| Formula | Space group | Case | Method | Result |
|---|---|---|---|---|
| Pd8Zn2Sb | C2/m | (51-1) surface | an ML model of the study of adsorption in HSE06+D4 (starting from r2SCAN+rVV10's structures) | adsorption energy E_ads of CO calculated using HSE06 with the D4 dispersion correction -1.9 eV |
| La6RuZn5 | Immm, #71 | (0 0 1) facet | ML-BEEF-vdW, on RPBE's structures | H adsorption energy (BEEF-vdW) -0.5 eV |